Machine-learning estimates, not calculations

3C-SiC (space group F-43m, cubic), nearest-neighbor Be_Si–Ti_Si pair / surrogate DFT-HSE06 / binding energy (positive if they attract) (Be_Si(0) + Ti_Si(0) → Be_Si–Ti_Si(0)) 0.07 eV
zinc blende BN, Ge diffusing interstitially, +4 charge state / ML-DFT-r2SCAN / migration barrier 3.62 eV
wurtzite GaN, Si diffusing interstitially, neutral / ML-predicted DFT-HSE06 / migration barrier 1.23 eV
cubic diamond (C), complex of F on a lattice site and a vanadium interstitial defect / estimated DFT-HSE06 (remark: shallow levels aren't counted) / transition level below conduction band (0/-1) 1.34 eV
α-Al2O3, nearest-neighbor Te_O–C_i pair / ML-predicted DFT-HSE06 (remark: shallow levels aren't counted) / transition level above valence band (+4/+2) 2.25 eV
monoclinic HfO2 (space group P21/c), interstitial F next to interstitial N / ML-estimated DFT-HSE06 / binding energy (positive if they attract) (F_i(0) + N_i(+3) → F_i–N_i(+3)) 0.87 eV
ordered Hf0.5Zr0.5O2 (space group Pc, monoclinic), nearest-neighbor In_Zr–Mg_Zr pair, ordered alloy structure / surrogate DFT-HSE06 / binding energy (positive if they attract) (In_Zr(0) + Mg_Zr(+1) → In_Zr–Mg_Zr(+1)) 0.93 eV
Ge (space group Fd-3m), Re migration by the vacancy mechanism, diamond-cubic, on Ge's site, paired with a vacancy of Ge, charge -1 / surrogate DFT-r2SCAN / migration barrier 1.74 eV
monoclinic ZrO2 (space group P2_1/c, monoclinic), nearest-neighbor Cl_O–W_Zr pair / surrogate DFT-HSE06 / binding energy (positive if they attract) (Cl_O(+1) + W_Zr(+2) → Cl_O–W_Zr(+3)) -0.18 eV
wurtzite AlN, nearest-neighbor O_N–C_i pair / ML-estimated DFT-HSE06 / binding energy (positive if they attract) (O_N(+1) + C_i(0) → O_N–C_i(+1)) 0.57 eV
diamond cubic Si, nearest-neighbor B_Si–Be_i pair / estimated DFT-HSE06 / binding energy (positive if they attract) (B_Si(-1) + Be_i(+2) → B_Si–Be_i(+1)) 1.04 eV
2H-WS2, nearest-neighbor Mo_W–P_W pair / estimated DFT-HSE06 / binding energy (positive if they attract) (Mo_W(0) + P_W(0) → Mo_W–P_W(0)) -0.12 eV